Machine-learning estimates, not calculations

{"formula": "film of tetragonal Ba2TiSi2O8(100) on rhombohedral B(10-11)", "xc": "surrogate r2SCAN+rVV10", "work of separation [J/m²]": 1.64}
{"formula": "film of orthorhombic Cr3C2(100) on sulvanite-type Cu3VSe4(100)", "xc": "surrogate r2SCAN+rVV10", "remark": "this method failed a lab check: work of separation", "work of separation [J/m²]": 1.99}